formula  space group  functional  result
CoGeSb  R-3m, No. 166  ML-r2SCAN+rVV10  shear modulus 37 GPa
Hf3Te2  I4/mmm  ML-DFT-r2SCAN  bulk modulus B 41 GPa
K2C4Te2S2·2H2O  P21/c  ML-DFT-HSE06  estimated energy band gap 1.8 eV
Rb7Ag3H7Cl11F7  Pmn21  ML-DFT-r2SCAN  clamped-ion dielectric permittivity ε(∞) 2.8